Output of a DFT surrogate for materials that may not exist (not calculations)

formula, symmetry, functional, E_f [eV atom⁻¹]
tetragonal Ta-Mn-Al compound Ta4Mn5Al, "P4/mmm, no. 123", ML-r²SCAN, -0.1